| Formula | Symmetry | Theory | E_f [eV atom⁻¹] |
|---|---|---|---|
| Ba3RhPt6B2 | R-3m | ML-r²SCAN | -0.70 |